These calculated values have been blurred a little, so none is exact

Compound & Space group & System & Functional & Remark & Result \\
\hline
corundum alumina & - & interstitial Pd diffusion, charge state +2, unpaired electrons: 2 & approximate r²SCAN & If the spin changes on the way, to 0 unpaired electrons, the barrier in r2SCAN could be as low as 2.42 eV; If the spin changes on the way, to 0 unpaired electrons, the barrier in HSE06 could be as low as 2.41 eV & migration barrier (in all three dimensions) 3.32 eV \\
wurtzite beryllium oxide & - & interstitial N diffusion, charge state -3 & approximate r²SCAN & - & migration barrier (in all three dimensions) 2.7 eV \\
gallium nitride & - & Si–vacancy pair moving on the Ga sublattice, charge state -2 & approximate r²SCAN & - & migration barrier (within the (0 0 1) plane) 3.74 eV \\
TiO2 & I41/amd & Cl migration by the interstitial mechanism, anatase, charge +1 & approximate r²SCAN & - & migration barrier (within the (0 0 1) plane) 0.92 eV \\
gallium arsenide & - & Sc–vacancy pair moving on the Ga sublattice, charge state -3 & approximate r²SCAN & - & migration barrier (in all three dimensions) 2.52 eV \\
rhombohedral yttrium oxyfluoride & - & interstitial Pt diffusion, charge state 0 & approximate HSE & - & migration barrier (within the (0 0 1) plane) 1.67 eV \\
3C-silicon carbide & - & interstitial S diffusion, charge state 0 & approximate HSE & r2SCAN's barrier changed by +0.32 eV from the smaller supercell to the larger, so it may not be converged in the cell's size & migration barrier (in all three dimensions) 1.49 eV \\
SnO & P4/nmm & Ta migration by the interstitial mechanism, tetragonal, charge +3 & approximate r²SCAN & r2SCAN's barrier changed by +0.70 eV from the smaller supercell to the larger, so it may not be converged in the cell's size & migration barrier (within the (0 0 1) plane) 1.64 eV \\
ruthenium & - & vanadium–vacancy pair moving on the Ru sublattice & approximate r²SCAN & - & migration barrier (in all three dimensions) 2.61 eV \\
ZnS & F-43m & Ti migration by the interstitial mechanism, zinc-blende, charge +2, unpaired electrons: 2 & approximate r²SCAN & - & migration barrier (in all three dimensions) 1.46 eV \\
aluminum arsenide & - & interstitial P diffusion, charge state +1 & approximate HSE & - & migration barrier (in all three dimensions) 1.15 eV \\
magnesium oxide & - & interstitial C diffusion, charge state 0, unpaired electrons: 2 & approximate HSE & - & migration barrier (in all three dimensions) 2.75 eV \\
ordered ferroelectric Hf0.5Zr0.5O2 & - & interstitial Co diffusion, charge state +3 & approximate r²SCAN & At the highest saddle the closed shell isn't the lowest electronic state; If the spin changes on the way, to 2 unpaired electrons, the barrier in r2SCAN in the smaller cell could be as low as 3.18 eV; If the spin changes on the way, to 4 unpaired electrons, the barrier in r2SCAN could be as low as 2.86 eV; If the spin changes on the way, to 4 unpaired electrons, the barrier in HSE06 could be as low as 2.88 eV & migration barrier (along [1 0 0]) 3.28 eV \\
BN & F-43m & Br migration by the interstitial mechanism, zinc-blende, charge +1 & approximate r²SCAN & - & migration barrier (in all three dimensions) 5.67 eV \\
zinc selenide & - & interstitial Sn diffusion, charge state 0 & approximate r²SCAN & - & migration barrier (in all three dimensions) 0.57 eV \\
InGaAs2 & P-4m2 & P migration by the vacancy mechanism, ordered zinc-blende, on As's site, paired with a vacancy of As, charge +1 & approximate HSE & - & migration barrier (within the (0 0 1) plane) 2.58 eV \\
bixbyite yttrium oxide & - & In–vacancy pair moving on the Y sublattice, charge state -3 & approximate r²SCAN & - & migration barrier (in all three dimensions) 2.12 eV \\
monoclinic hafnium oxide & - & interstitial Br diffusion, charge state -1 & approximate r²SCAN & The r2SCAN search in 240 sites also met a path whose top is at only about 1.2 eV & migration barrier (within the (1 0 0) plane) 1.93 eV \\
silicon & - & interstitial B diffusion, charge state +1 & approximate HSE & - & migration barrier (in all three dimensions) 1.13 eV \\
rhodium & - & Ru–vacancy pair moving on the Rh sublattice & approximate r²SCAN & - & migration barrier (in all three dimensions) 2.11 eV \\
rutile tin dioxide & - & interstitial Cr diffusion, charge state +3, unpaired electrons: 3 & approximate r²SCAN & By the program's test, r2SCAN's top is a crossing of two electronic states, and not a smooth saddle & migration barrier (along [0 0 1]) 1.67 eV \\
zinc telluride & - & Sc–vacancy pair moving on the Zn sublattice, charge state -1 & approximate r²SCAN & - & migration barrier (in all three dimensions) 1.4 eV \\
orthorhombic disilicon dinitride oxide & - & interstitial Ag diffusion, charge state 0, unpaired electrons: 1 & approximate r²SCAN & - & migration barrier (along [0 0 1]) 0.36 eV \\
Sc2O3 & Ia-3 & S migration by the interstitial mechanism, bixbyite, charge +2 & approximate r²SCAN & - & migration barrier (in all three dimensions) 2.01 eV \\
ZrO2 & P21/c & Ti migration by the interstitial mechanism, monoclinic, charge +4 & approximate r²SCAN & - & migration barrier (along [1 0 1]) 2.13 eV \\
β-gallium oxide & - & interstitial Cu diffusion, charge state +1 & approximate r²SCAN & - & migration barrier (along [0 1 0]) 0.38 eV \\
bulk 2H-tungsten disulfide & - & interstitial Ti diffusion, charge state +1, unpaired electrons: 3 & approximate r²SCAN & - & migration barrier (within the (0 0 1) plane) 1 eV \\
zinc-blende boron arsenide & - & Ca–vacancy pair moving on the B sublattice, charge state -4 & approximate HSE & The guest and the vacancy have formal charges of one sign, so they may repel, and be kept together only by the definition; The r2SCAN search in 216 sites also met a path whose top is at only about 3.2 eV & migration barrier (in all three dimensions) 4.27 eV \\
orthorhombic yttrium fluoride & - & interstitial Zn diffusion, charge state +2 & approximate r²SCAN & - & migration barrier (along [0 1 0]) 1.61 eV \\
zircon-type ZrSiO4 & - & interstitial H diffusion, charge state +1 & approximate r²SCAN & - & migration barrier (along [0 0 1]) 0.2 eV \\
rutile germanium dioxide & - & interstitial vanadium diffusion, charge state +2, unpaired electrons: 3 & approximate HSE & - & migration barrier (along [0 0 1]) 1.8 eV \\
germanium & - & interstitial Br diffusion, charge state +1 & approximate r²SCAN & - & migration barrier (in all three dimensions) 1.37 eV \\